Machine-learning estimates, not calculations

| crystal | method | remark | work of separation [J m-2] |
|---|---|---|---|
| hexagonal Ni₃N(10-11) on top of orthorhombic Li₂PdO₂(001) | ML-estimated r2SCAN+rVV10 | this method failed a lab check: work of separation | 1.59 |
| α-V₃S(110) on top of hexagonal AuSn(10-11) | ML-estimated r2SCAN+rVV10 | - | 2.11 |
| tetragonal Ta₄N₅(100) on top of trigonal BaZnO₂(10-10) | ML-estimated r2SCAN+rVV10 | this method failed a lab check: work of separation | 2.22 |
| tetragonal NbP(001) on top of tetragonal Ga₂AsP(100) [zincblende (110)] | ML-estimated r2SCAN+rVV10 | this method failed a lab check: work of separation | 2.94 |
| L12 Ni₃Si(110) on top of trigonal CaMg₂N₂(10-11) | ML-estimated r2SCAN+rVV10 | this method failed a lab check: work of separation | 2.4 |
| orthorhombic CrB(010) on top of rock-salt LiF(100) | ML-estimated r2SCAN+rVV10 | this method failed a lab check: work of separation | 1.6 |
| cubic GaP(110) on top of tetragonal ThOS(001) | ML-estimated r2SCAN+rVV10 | - | 0.42 |
| CuPd(110) on a rock salt-type ZrC(001) substrate | ML-estimated r2SCAN+rVV10 | this method has passed no lab check, and failed one on pairs that react | 2.81 |
| hexagonal Ru(10-10) on top of fcc Ag(110) | ML-estimated r2SCAN+rVV10 | - | 2.88 |
| NiAl(110) on a ruthenium diboride-type OsB₂(210) substrate | ML-estimated r2SCAN+rVV10 | this method has passed no lab check, and failed one on pairs that react | 3.18 |
| L12 ScRh₃(111) on top of hexagonal WN(0001) | ML-estimated r2SCAN+rVV10 | - | 6.34 |
| rock-salt KI(110) on top of palmierite-type Ba₃V₂O₈(0001) | ML-estimated r2SCAN+rVV10 | - | 0.39 |
| I-42d CuAlTe2(110) on Pnma LaYO3(100) | ML-estimated r2SCAN+rVV10 | - | 1.38 |
| CuZn(110) on a ζ-Fe2N-type W₂C(101) substrate | ML-estimated r2SCAN+rVV10 | this method has passed no lab check, and failed one on pairs that react | 3.05 |
| Al(111) on a N-terminated TaN(10−12) (tungsten carbide type) substrate | ML-estimated r2SCAN+rVV10 | this method has passed no lab check, and failed one on pairs that react | 2.53 |
| cubic C(110) on top of tetragonal BaSe₃(001) | ML-estimated r2SCAN+rVV10 | - | 1.13 |